formula; symmetry; case; theory; remark; result
tetragonal Hg3BeS4; I-42m; Hg-on-S antisite (Hg_{S}), at the allowed chemical potentials that minimize its formation energy; ML-r²SCAN with HSE06 band edges; further charges may be stable; formation energy with Fermi level in mid gap 0.6 eV
potassium tantalate/K0.5Ag0.5NbO3 heterojunction grown on BaHf0.25Ti0.75O3(001); -; -; an ML model of a dielectric-dependent hybrid with spin–orbit coupling; this method failed a lab check; hole barrier from the first layer into the second -0.4 eV